Values estimated by a neural network for real and hypothetical materials

orthorhombic Ca₄P₂O(010) surface (Cmce); ML-r2SCAN+rVV10; occupied surface-state level above the bulk VBM 0.24 eV
orthorhombic Fe₂Ni₂Ir₅ (Imm2); ML-r2SCAN meta-GGA; crystal density 17 g/cm³
orthorhombic Hf₆Sc₄Ni₂N₇ (Cmcm); ML-r2SCAN meta-GGA; spectral width of the hyperbolic regime 0.00 eV
hexagonal Nb₃PTe₃ (P6₃/m); ML-r2SCAN meta-GGA; bare intraband plasma frequency ħω_p 1.8 eV
orthorhombic CaZnF₄ (Cmc2₁); ML-r2SCAN shifted to the HSE06 gap; Abbe number (ν_d) 95
tetragonal ordered Mg₀.₅Hg₀.₅S (I-42d); ML-r2SCAN+rVV10; electron effective mass in the ab plane 0.21 m0
Ca2Al4Ga3AgIr3 (R3m); ML-r2SCAN meta-GGA; Poisson ratio (ν) 0.30
monoclinic Fe(SbF₄)F (C2/c); ML-r2SCAN+U and HSE06; maximum polar LO phonon wavenumber 581 cm^-1
hexagonal ScTa₁₀Ga₃N₃ (P-6m2); ML-r2SCAN meta-GGA; Im ε_inter at ħω = 1 eV 33
NaSc2Te4 (P2/m); ML-r2SCAN meta-GGA; Im ε_inter at ħω = 5 eV 6.9
film of Cu(001) on Ta₂C(01−12); ML-r2SCAN+rVV10 (remark: this method failed a lab check); W_ad (capped at 2γ_metal) 3.6 J/m2
monoclinic GaPd₄Al₄ (C2/m); ML-r2SCAN meta-GGA; Im ε_inter at ħω = 1.25 eV 15